ML-r²SCAN predicts that C4CoLu3(001) surface [Immm, #71] has a vacuum work function of 2.27 eV. ML-r²SCAN+rVV10 with HSE06 band edges predicts that Cr on Zn's site in Mg2CdZn2Te5 [I-4m2] (in the growth that favours it most) (remark: further charges may be stable) has a formation energy with the Fermi level at midgap of 0.86 eV.